According to ML-r²SCAN, La₂Sn₂O₅Se₂ in I4/mmm (at 300 K) has a lattice thermal conductivity (k_L) of 6.9 W m⁻¹ K⁻¹. According to ML-r²SCAN+rVV10, Cr₂S₃ (chromic sulfide) in R3̄ (at 300 K) has a lattice thermal conductivity (k_L) of 15.5 W m⁻¹ K⁻¹. At the ML-r²SCAN level, RaSrRhCl₃ in C2/m (at 300 K) shows a lattice thermal conductivity (k_L) of 1.17 W m⁻¹ K⁻¹. According to ML-r²SCAN+rVV10, Cu₂ZnGeTe₃Se in Cm (at 300 K) has a lattice thermal conductivity (k_L) of 7.9 W m⁻¹ K⁻¹. At the ML-r²SCAN+U level, LiFe(SO4)F in P-1 (at 300 K) shows a lattice thermal conductivity (k_L) of 2.05 W m⁻¹ K⁻¹. At the ML-r²SCAN+rVV10 level, YIn₂AgBi₄Te₉Se₄ in P1̄ (at 300 K) shows a lattice thermal conductivity (k_L) of 0.58 W m⁻¹ K⁻¹. At the ML-r²SCAN level, CaMg2MoN4 in Pmn21 (at 300 K) shows a lattice thermal conductivity (k_L) of 15.7 W m⁻¹ K⁻¹. According to ML-r²SCAN+rVV10, Ba₃SnTe₄ in P4/mmm (at 300 K) has a lattice thermal conductivity (k_L) of 1.92 W m⁻¹ K⁻¹.